# Properties predicted by machine learning

ML-r2SCAN run on SmLuHf2Ta2N4 in I-43m finished: bulk modulus = 210 GPa
ML-r2SCAN run on Sc24Al7GaO48 in Cm finished: bulk modulus = 182 GPa